Estimates for ideal, clean interfaces

Task: estimate the estimated r²SCAN+rVV10 result for P4/mmm FePt(001) on I4/mcm Hf2Ge(112).
Answer: W_sep 4.1 J/m2

Q: What does estimated r²SCAN+rVV10 give for Mg(0001) on Ta2B(101) (CuAl2 structure) (remark: this method has passed no lab check, and failed one on pairs that react)?
A: The W_sep is 2.6 J/m2.